These calculated values have been blurred a little, so none is exact

- α-quartz SiO2, substitutional Al on the Si sublattice next to an extra, interstitial F atom: approximate HSE06 (remark: Al_Si–F_i(0) can rearrange into a lower defect; Al_Si–F_i can rearrange into a lower defect) transition level for +1/0 relative to the VBM -0.36 eV
- 4H-SiC, 1NN complex of C on the Si sublattice with the O interstitial: approximate HSE06 (remark: C_Si–O_i(+3) can rearrange into a lower defect; the host may rearrange around C_Si–O_i(+3); C_Si–O_i(+1) can rearrange into a lower defect; C_Si–O_i can rearrange into a lower defect) (+3/+1) level measured from the valence band maximum -0.44 eV
- monoclinic HfO2 (P21/c), La_Hf substitution: approximate HSE06 (remark: the host may rearrange around La_Hf(+1)) +1/0 level relative to the VBM 0.35 eV
- wurtzite AlN, Ge_Al-Sc_Al complex: approximate HSE06 (remark: some electrons of Ge_Al–Sc_Al(-2) may be the host's own) (-1/-2) level measured from the valence band maximum 5.59 eV